Machine-learning estimates, not calculations

Crystal  Functional  Remark  W_sep [J m⁻²]
Pd2Ge(11-21) [P-62m]/MoN(11-20) [P63mc]  surrogate r2SCAN+rVV10  -  2.67
LuMg(100) [Pm-3m]/Cu(111) [Fm-3m]  surrogate r2SCAN+rVV10  -  3.11
Pm-3m TmAu(110) on P42/nmc HfO2(001)  surrogate r2SCAN+rVV10  this method failed a lab check: work of separation  1.82
ZrS(001) [P4/nmm]/Ru(0001) [P63/mmc]  surrogate r2SCAN+rVV10  -  2.24
ZrGe2(010) [Cmcm]/NdCd(110) [Pm-3m]  surrogate r2SCAN+rVV10  -  2.46
Tc(10-10) [P63/mmc]/BiGaO3(001) [Pcca]  surrogate r2SCAN+rVV10  this method failed a lab check: work of separation  1.77
PrCd(111) [Pm-3m]/RuGa2(001) [Fddd]  surrogate r2SCAN+rVV10  this method failed a lab check: work of separation  2.56
Cu6Sn5(100) [C2/c]/Co2Si(001) [Pnma]  surrogate r2SCAN+rVV10  -  2.79
Mn3Ga(001) [I4/mmm]/OsAs2(010) [Pnnm]  surrogate r2SCAN+rVV10  this method failed a lab check: work of separation  3.01
MnTe(0001) [P63/mmc]/As2Te3(001) [C2/m]  surrogate r2SCAN+rVV10  -  0.45
MgAu(110) [Pm-3m]/ZrNi3(0001) [P63/mmc]  surrogate r2SCAN+rVV10  -  2.9
Fm-3m ThN(100) on Pnma NiGe(001)  surrogate r2SCAN+rVV10  -  2.17
Pt(001) on SrVO3(110) (cubic perovskite structure)  surrogate r2SCAN+rVV10  this method has passed no lab check, and failed one on pairs that react  1.47
Sc(0001) deposited on NiSi2(110)  surrogate r2SCAN+rVV10  this method has passed no lab check, and failed one on pairs that react  3.78
BaMoO3(100) [Pm-3m]/TmTl(110) [Pm-3m]  surrogate r2SCAN+rVV10  -  2.76
R-3m NaLuS2(0001) on C2/m Lu2Si2O7(110)  surrogate r2SCAN+rVV10  -  0.58
Sb(0001) [R-3m]/YSb(100) [Fm-3m]  surrogate r2SCAN+rVV10  -  0.48
TiN(001) on BiOCl(001) (matlockite structure)  surrogate r2SCAN+rVV10  this method failed a lab check: a work of adhesion's change between two substrates  0.64
Zr(0001) deposited on Pb-ended PbTiO3(100)  surrogate r2SCAN+rVV10  this method failed a lab check: a work of adhesion's change between two substrates  1.93
PdGa(100) [P213]/Pt5Se4(001) [P21/c]  surrogate r2SCAN+rVV10  -  1.49
TlCl(110) [Pm-3m]/BiAlO3(11-20) [R3c]  surrogate r2SCAN+rVV10  -  0.77
Fm-3m TaN(100) on Fm-3m ScSe(100)  surrogate r2SCAN+rVV10  -  1.19
P63mc ZnO(0001)B on F-43m BAs(111)A  surrogate r2SCAN+rVV10  -  3.35
TaNi2(001) [I4/mmm]/PdSb2(110) [Pa-3]  surrogate r2SCAN+rVV10  -  3.19